Compound & Space group & System & Functional & Remark & Result \\
\hline
BaSi$_6$/GaAs(110) stack & - & - & ML-r2SCAN with HSE06 band edges & this method failed a lab check & p-type barrier height 0.64 eV \\
strontium palladium tin arsenide Sr$_3$Pd$_4$Sn$_2$As$_2$ & No. 164 & - & ML-r2SCAN & - & solar absorptivity of the opaque material 48.4 % \\
Ta$_4$Zn$_3$BSe$_8$ & No. 35 & - & ML-r2SCAN & - & formation energy E$_f$ calculated with spin–orbit coupling (SOC) -0.72 eV atom⁻¹ \\
cadmium plutonium fluoride CdPuF$_6$ & No. 162 & - & ML-r2SCAN+U+rVV10 & - & spacing between the uppermost valence band and the next one of like spin 0.036 eV \\
MgB2S4 & P21/c & - & ML-r2SCAN & - & rate of change of the band gap with pressure -36 meV/GPa \\
NbV$_3$AgGeO$_{12}$ & No. 1 & - & ML-DD-r2SCANH with spin-orbit coupling & - & DD-r²SCANH direct–fundamental gap difference E$_g$,dir − E$_g$ 0.039 eV \\
Ca-La-Pd compound Ca$_8$LaPd$_6$ & No. 148 & - & ML-r2SCAN & - & imaginary part of the interband dielectric function at 0.75 eV 46.8 \\
Mg(NO3)2 & P1 & (001) surface & ML-r2SCAN & - & estimated energy gap at the surface 3.27 eV \\
CoAu$_2$SeO$_6$ & P-1 & - & ML-r2SCAN+U shifted to the HSE06 gap & - & energy at which direct absorption first reaches 10 per micrometre 2.04 eV \\
Bi$_5$SeS$_5$ & No. 12 & neutral Bi vacancy, Bi-rich & ML-r2SCAN & - & Δμ$_{tot}$ 0.00 μ_B \\
Hf$_4$Zr$_7$MnCr$_4$Tc$_8$ & No. 164 & - & ML-r2SCAN & - & magnetic moment 0.001 Bohr magnetons per atom \\
Sn2OF3 & Amm2 & - & ML-r2SCAN+U and HSE06 & - & largest effective e$_{31}$ of a substrate-clamped film 1.04 C/m² \\